## AuSn(10-11) contact on SrCuAs(10-10), lattice match 3
ML-r2SCAN+rVV10 with HSE06 band edges results
remark: this method failed a lab check
electron barrier: 0.67 eV

## Sc2ZnIn2 (No. 38)
ML-DFT (r2SCAN) results
formation energy: -0.43 eV/atom